Estimates, from a fitted model

For each compound: ML-estimated Debye temperature [K]; ML-estimated temperature of fusion [K]; ML-estimated bulk modulus B [GPa]; ML-estimated average volume per atom [Å³]; ML-estimated formation enthalpy [eV per atom]
PrCdBi | 193 1407 56 28.6 -0.72
AuPd15Hg2Ni9 | 286 1407 170 14.02 -0.06
Pt2InGaO8 | 430 1503 230 10.93 -1.21
LaCrSi3 | 366 1594 100 17.47 -0.54
CuCsF3 | 228 964 30 16.98 -2.37
ordered GeTe0.5S0.5 | 201 835 39 24.0 -0.24
Ni2PrPGe | 378 1624 120 15.82 -0.89
Sc4Hf6Gd6O27 | 449 2539 160 13.13 -3.85
Sm0.97Sr0.03Ni2PSn [I4/mmm] | 322 1558 120 16.89 -0.84
Nb2Tl0.6Ag2.4AuSe12 | 169 969 31 25.0 -0.41
Au2Al | 211 1101 140 16.11 -0.34
Al2YSiB [Cmcm] | 501 1480 100 16.51 -0.46
Ga0.96Al0.04Te [P6_3/mmc] | 179 1017 28 29.7 -0.55
Al3Ta0.82Ge0.18 | 461 1714 130 16.08 -0.28
Pt3Rb2Se4 | 119 1124 21 27.2 -0.72
Se0.5S0.5Au3Ge7 | 200 794 80 19.93 -0.05